Surrogate-model predictions

estimated HSE06 gives an extra Fe atom between lattice sites directly beside the H_i defect in monoclinic HfO2 (remark: shallow levels aren't counted) a thermodynamic charge transition level (+3/+2) from the valence band of 2.19 eV.